Estimated by a model fitted to DFT

cubic BN, complex of a C atom occupying a B site and substitutional Si on the N sublattice; estimated HSE06; defect-pair binding energy for C_B(+1) + Si_N(-1) → C_B–Si_N(0) 2.32 eV
monoclinic HfO2 (space group P21/c), Ti on Hf's site next to interstitial H; ML-predicted HSE06; fixed-charge binding energy (q = 0) 0.57 eV
diamond-cubic Ge (space group Fd-3m), Al on Ge's site next to Te on Ge's site; surrogate HSE06; binding energy (positive if they attract) (Fermi level at the conduction band's bottom) 0.84 eV
c-Si, Ag on Si's site next to interstitial K; ML-HSE06; energy gain upon Ag_Si(-1) + K_i(+1) → Ag_Si–K_i(0) 0.84 eV
β-Ga2O3 (space group C2/m), nearest-neighbor pair of cadmium substituting for gallium and barium replacing a gallium atom; ML-predicted HSE06; binding energy with pair and constituents neutral 0.74 eV
2H-MoS2 (space group P63/mmc), 1NN complex of Re occupying one Mo site with Al on the Mo sublattice; surrogate HSE06; binding energy (Fermi level at the conduction band's bottom) 0.73 eV
HfZrO4 (space group Pc), titanium on the zirconium site beside aluminum on the zirconium site, an ordered alloy; ML-predicted HSE06; complex binding energy, Al_Zr(-1) + Ti_Zr(-2) → Al_Zr–Ti_Zr(-3) -0.14 eV
cubic InP (space group F-43m), nearest-neighbor pair of a Cr_i interstitial and a Mo atom occupying an In site; ML-HSE06; binding energy of the complex formed via Mo_In(+2) + Cr_i(+1) → Mo_In–Cr_i(+3) -0.17 eV